Estimated by a model fitted to DFT

compound & theory & remark & work per unit area to separate the interface into two free surfaces [J m⁻²] \\
\hline
P3121 Te(10-10) on Fm-3m LiI(100) & ML-predicted r2SCAN+rVV10 & - & 0.21 \\
ZnSb2O6(100) (P42/mnm)/CaO(100) (Fm-3m) junction & ML-predicted r2SCAN+rVV10 & - & 0.76 \\
NbSb2(001) (C2/m)/BaI2(101) (Pnma) junction & ML-predicted r2SCAN+rVV10 & this method failed a lab check: work of separation & 0.75 \\
CaPtO3(010) (Cmcm)/Ag3PS4(010) (Pmn21) junction & ML-predicted r2SCAN+rVV10 & - & 0.91 \\